Estimates, from a fitted model

# ML-estimated room-temperature thermal conductivity [W/(m K)]; ML-estimated bulk modulus [gigapascals]; ML-estimated Debye characteristic temperature [kelvin]; ML-estimated Knoop hardness [gigapascals]; ML-estimated Young modulus [GPa]
cobalt(III) oxide is 17.2, 240, 620, 16.4, 295
CdSb$_{2}$Si is 4.68, 56, 220, 4.16, 64
AlHfRh (F$\bar{4}$3m, cubic) is 12.2, 160, 240, 7.9, 110
NaTe$_{2}$Tl$_{3}$ is 0.445, 21, 110, 0.70, 25.1
Al$_{6}$Cs$_{3}$Ge$_{3}$NbSe$_{7}$ is 0.86, 27, 200, 2.82, 42.3
LaP$_{3}$Rb$_{2}$Si is 1.08, 28, 230, 3.07, 41.0
Se0.92S0.08 is 1.05, 15, 150, 0.64, 24.8
La$_{3}$N$_{5}$Y$_{2}$ is 3.27, 140, 410, 9.9, 191
Ba$_{4}$EuGa$_{3}$O$_{10}$ is 2.07, 100, 340, 6.5, 111
Zn$_{0.4093}$Mn$_{0.0127}$Ga$_{0.413}$S is 3.82, 59, 310, 3.03, 71
FMnSe$_{3}$ is 1.49, 32, 210, 1.85, 43.1
KAlCuF6 is 2.38, 52, 400, 4.14, 77
Zr5Ge1.09Sb1.91 is 5.6, 110, 290, 7.7, 168
S$_{8}$V$_{7}$ is 5.5, 110, 440, 4.77, 160
Al0.35In0.65P is 11.5, 77, 350, 5.4, 97
Cd3As is 4.33, 51, 170, 1.52, 51